Estimated by a model fitted to DFT

Formula	Functional	Work per unit area to separate the interface into two free surfaces [J m-2]
Pnnm FeP2(010) on P-43m Cu3TaS4(110)	estimated r²SCAN+rVV10	0.9